crystal  symmetry  case  method  remark  result
Sb₂SSe₂  R3m  Se-on-Sb antisite defect (Se_{Sb})  ML-HSE  further charges may be stable  trap level Et − Ev (1+/0) 0.32 eV
glassy Hf₀.₇Ba₀.₂₄Sc₀.₀₆O₁.₇₃  -  -  ML-r2SCAN with HSE06's shift  a learned potential made the glass; this method failed a lab check  estimated Tauc gap 5.48 eV